Within ML-DD-RSH-CAM, the phosphorus vacancy (VP) in rhodium diphosphide (RhP$_{2}$) (space group P2$_{1}$/c) (remark: further charges may be stable) is found to have a transition level above valence band (0/-1) of 0.45 eV.
Within ML-r2SCAN with HSE06 band edges, Li on Hg's site in Cu2HgSiSe2S2 (space group Fmm2) (remark: further charges may be stable) is found to have a transition level above valence band (0/-1) of 0.04 eV.
Within ML-DFT-HSE06, B on S's site in Ga2S3 (space group P61) (remark: further charges may be stable) is found to have a transition level above valence band (0/-1) of 1.24 eV.
Tin incorporated on the arsenic sublattice (SnAs) in sodium tetrathioarsenate (Na$_{3}$AsS$_{4}$) (space group Pmn2$_{1}$) was studied in ML-r2SCAN with HSE06 band edges (remark: further charges may be stable), where its transition level above valence band (0/-1) equals 1.18 eV.
Within ML-r2SCAN with HSE06 band edges, indium incorporated on the vanadium sublattice (In$_\text{V}$) in Sr$_{2}$VSbO$_{6}$ (space group Cmc2$_{1}$) (remark: further charges may be stable) is found to have a transition level above valence band (0/-1) of 1.63 eV.
Within ML-DFT-HSE06, zirconium incorporated on the arsenic sublattice (ZrAs) in FeAs$_{4}$ (space group C222$_{1}$) (remark: further charges may be stable) is found to have a transition level above valence band (0/-1) of 0.91 eV.
Within ML-DFT-HSE06, N on O's site in Y2O3 (space group C2/m) (remark: further charges may be stable) is found to have a transition level above valence band (0/-1) of 2.03 eV.
Carbon incorporated on the antimony sublattice (CSb) in SrMgSbF (space group P4/nmm) was studied in ML-DFT-HSE06 (remark: further charges may be stable), where its transition level above valence band (0/-1) equals 0.79 eV.
Within ML-DFT-HSE06, tellurium incorporated on the oxygen sublattice (TeO) in ilmenite-type calcium metastannate (remark: further charges may be stable) is found to have a transition level above valence band (0/-1) of 4.58 eV.
Within ML-r2SCAN with HSE06 band edges, F on O's site in Li5InO4 (space group Pbca) (remark: further charges may be stable) is found to have a transition level above valence band (0/-1) of 4.01 eV.
Within ML-DFT-HSE06, the phosphorus vacancy (VP) in ThRuP$_{8}$ (space group P$\bar{3}$1c) (remark: further charges may be stable) is found to have a transition level above valence band (0/-1) of 0.59 eV.
Within ML-r2SCAN with HSE06 band edges, Ag on Sn's site in Cu2ZnSnS4 (space group I-42m) (remark: further charges may be stable) is found to have a transition level above valence band (0/-1) of 0.36 eV.